# Approximate values from a learned model

## Ga7H12 in P-1, (10-1) surface plane
ML-r²SCAN+rVV10 results
ionization potential: 5.92 eV

## LiBaAlSb2 in P2/m, (11-1) surface
ML-r2SCAN results
ionization potential: 3.78 eV

## Mg2ZrS4 in P4122, (001) surface plane
ML-r²SCAN+rVV10 results
ionization potential: 6.31 eV

## ZnFe3CuF14 in P-4, (110) surface plane
ML-r²SCAN+U results
ionization potential: 9.26 eV

## RbBePO4 in Pna21, (100) surface plane
ML-r2SCAN results
ionization potential: 5.76 eV

## Rb3BiO in C2/m, (001) surface plane
ML-r²SCAN+rVV10 results
ionization potential: 2.05 eV

## Cs2UTe4 in C2/c, (111) surface plane
ML-r²SCAN+rVV10 results
ionization potential: 4.00 eV

## Rb3Rh2I9 in P63/mmc, (0001) surface plane
ML-r²SCAN+D4 results
ionization potential: 5.46 eV

## MnV2O6 in P-1, (010) surface plane
ML-r2SCAN results
ionization potential: 6.06 eV

## NaCuZrS3 in Pnma, (101) surface plane
ML-r²SCAN+rVV10 results
ionization potential: 4.40 eV

## CaB2O4 in Pccn, (012) surface plane
ML-r2SCAN results
ionization potential: 6.55 eV

## Cs2MgSnTe4 in I-42m, (110) surface plane
ML-r2SCAN results
ionization potential: 3.33 eV

## MnAgLaO4 in Pnma, (010) surface plane
ML-r2SCAN results
ionization potential: 5.01 eV

## K2SrMo2O8 in R-3m, (0001) surface
ML-r²SCAN+rVV10 results
ionization potential: 5.76 eV

## Ag2GeO3 in C2/c, (110) surface plane
ML-r2SCAN results
ionization potential: 5.92 eV

## NaAgTe2 in P21/c, (010) surface plane
ML-r²SCAN+rVV10 results
ionization potential: 4.60 eV

## TlNbO2F2 in Cm, (110) surface plane
ML-r²SCAN+rVV10 results
ionization potential: 6.84 eV

## Y3Ni2Al3O12 in R-3, (0001) surface
ML-r²SCAN+rVV10 results
ionization potential: 5.74 eV

## C4H12CuN2O4 in P21/c, (11-1) surface plane
ML-r²SCAN+rVV10 results
ionization potential: 5.11 eV

## K4CaI6 in R-3c, (11-20) surface
ML-r2SCAN results
ionization potential: 5.82 eV

## Tl2Ga4S9 in P4/m, (110) surface plane
ML-r2SCAN results
ionization potential: 5.59 eV

## RbGaSeBr2 in P-1, (010) surface plane
ML-r2SCAN results
ionization potential: 5.97 eV

## Ba6ScSb4IrO15 in Pc, (010) surface plane
ML-r2SCAN results
ionization potential: 3.26 eV

## KVMoO6 in R3m, (11-20) surface plane
ML-r²SCAN+rVV10 results
ionization potential: 7.56 eV

## Pr3TaO4I6 in P63/m, (11-20) surface plane
ML-r²SCAN+rVV10 results
remark: 4f levels left out
ionization potential: 6.51 eV

## RbPO2NH in R-3, (10-14) surface plane
ML-r2SCAN results
ionization potential: 5.53 eV

## LiAsO3 in R-3c, (01-18) surface plane
ML-r2SCAN results
ionization potential: 7.69 eV

## Mn2Mo3O8 in C2/m, (100) surface plane
ML-r²SCAN+U results
ionization potential: 4.18 eV

## SrAl2O4 in Cmcm, (110) surface plane
ML-r2SCAN results
ionization potential: 5.09 eV

## Ba13Sn6Ge3O19 in Pm-3m, (110) surface plane
ML-r²SCAN+rVV10 results
ionization potential: 2.57 eV

## Cu2CdIn2S5 in C222, (011) surface plane
ML-r²SCAN+rVV10 results
ionization potential: 5.29 eV

## Ac2IrO6 in P21/c, (010) surface plane
ML-r2SCAN results
ionization potential: 5.39 eV